Estimates, from a fitted model

# ML-estimated mean atomic volume [Å³ per atom]; ML-estimated Debye temperature [K]; ML-estimated Vickers hardness H_V [GPa]
Tl<sub>2</sub>TePbS<sub>4</sub> | 26.8 148 0.8
TeBF<sub>5</sub> | 14.79 220 2.6
Sn<sub>0.97</sub>Hg<sub>2</sub>Ge<sub>0.03</sub>S<sub>4</sub> | 24.4 170 1.3
Nd<sub>21</sub>Fe<sub>8</sub>Sb<sub>7</sub>C<sub>12</sub> | 21.3 260 5.1
Ba<sub>2</sub>SnTe<sub>2</sub>S<sub>2</sub> | 33.3 170 1.6
RbNaNbOF<sub>5</sub> (Pbcn) | 16.29 269 2.2
CsLa<sub>2</sub>S<sub>2</sub>Br<sub>3</sub> | 33.3 169 1.1
La<sub>2</sub>Ta<sub>3</sub> | 24.8 163 2.7
AuSe4Br4O5 | 22.3 143 1.5
Gd<sub>5</sub>Sb<sub>2</sub>Cl<sub>12</sub> | 25.5 207 1.6
NaScI<sub>4</sub>O<sub>12</sub> (Cc) | 15.07 257 3.1
BaY<sub>2</sub>Ni<sub>0.54</sub>Pd<sub>0.46</sub>O<sub>5</sub> | 13.55 407 8
LiKV<sub>2</sub>O<sub>4</sub>F<sub>4</sub> | 13.24 342 2.8
Tb<sub>2</sub>Zr<sub>2</sub>O<sub>7</sub> | 13.25 521 13
CsSmCr<sub>2</sub>O<sub>8</sub> | 16.94 261 3.5
Cu0.5145Tl0.2205Ga0.71Ge0.285S2 | 21.1 285 3.6
Mg<sub>2</sub>BeSe<sub>3</sub> | 22.4 302 2.1
Cs<sub>3</sub>HoP<sub>2</sub>O<sub>8</sub> | 17.77 288 3.3
InP<sub>2</sub>Br<sub>9</sub> (Pbca) | 33.4 119 0.70
Cu<sub>1.56</sub>Ba<sub>0.44</sub>AsClO<sub>4</sub> (P2<sub>1</sub>/m) | 15.13 308 3.8
H<sub>6</sub>C<sub>5</sub>SeS<sub>4</sub>BrN<sub>2</sub> | 14.91 210 1.2
Zn6Se5Br2 | 24.0 218 1.4
BrPt | 23.4 128 1.0
Na<sub>2</sub>Mg<sub>3</sub>Si<sub>4</sub>O<sub>12</sub> | 11.16 664 7.7
Si<sub>2</sub>H<sub>8</sub>PtN<sub>3</sub>Cl<sub>2</sub>O<sub>4</sub> | 11.79 314 1.9
Ba<sub>4</sub>Sm<sub>4</sub>Co<sub>3</sub>PtO<sub>15</sub> | 14.46 347 7.4
Ag5As(S2Cl)2 | 21.8 164 0.9
KC<sub>3</sub>PH<sub>8</sub>Br<sub>3</sub> | 15.84 171 0.8
TbMn<sub>9</sub>Fe<sub>4</sub>Si<sub>6</sub> | 12.76 542 10
Ba<sub>5</sub>Sb<sub>5</sub>O<sub>14</sub> | 15.86 363 6.4
AgH5Be3WP2 (P21/c) | 10.91 376 4.5
Mn<sub>0.01</sub>Cr<sub>0.99</sub>C | 8.62 784 19